Machine-learning estimates, not calculations

| Compound | Symmetry | System | Method | Remark | Result |
|---|---|---|---|---|---|
| alpha-Al2O3 | - | complex of the Be interstitial and the Cu interstitial | ML-HSE06 | - | E_bind for (Be_i-Cu_i)⁺ formed from Be_i⁰ + Cu_i⁺ (isolated defects minus complex) 0.97 eV |
| zinc-blende GaSb | F-43m, no. 216 | migration of the B interstitial, net charge 0 | ML-estimated r²SCAN | - | migration barrier 0.64 eV |
| 3C-SiC | - | complex of As replacing Si and Hf replacing Si | ML-HSE06 | - | E_bind for neutral defects (isolated defects minus complex) -0.02 eV |
| baddeleyite-type HfO2 | - | complex of In replacing Hf and Si replacing O | ML-estimated HSE06 | shallow levels aren't counted | charge-state transition level (3+/5+) referenced to the VBM 2.18 eV |
| wurtzite GaN | P6_3mc, no. 186 | complex of Y replacing Ga and the Be interstitial | ML-estimated HSE06 | - | E_bind for (Y_Ga-Be_i)²⁺ formed from Y_Ga⁰ + Be_i²⁺ (isolated defects minus complex) 0.37 eV |
| monoclinic Ga2O3 | - | complex of Mg replacing Ga and a Ga self-interstitial | surrogate HSE06 | - | E_bind for (Mg_Ga-Ga_i)²⁺ formed from Mg_Ga⁻ + Ga_i³⁺ (isolated defects minus complex) 2 eV |
| diamond-cubic Ge | - | complex of substitutional Te and the Fe interstitial | ML-predicted HSE06 | - | E_bind for (Te_Ge-Fe_i)²⁺ formed from Te_Ge²⁺ + Fe_i⁰ (isolated defects minus complex) 0.06 eV |
| wurtzite AlN | - | complex of Ga replacing N and the K interstitial | surrogate HSE06 | shallow levels aren't counted | charge-state transition level (+/2+) referenced to the VBM 1.74 eV |